Values estimated by a neural network for known or invented materials (not calculations)

ML-evGW0 gives ZnAlPS (Pmc2₁) a predicted energy gap of 3.50 eV. ML-GW (G0W0 from r2SCAN) predicts that MgCoSe₃O₈ (P6₃mc) has a predicted energy gap of 4.18 eV.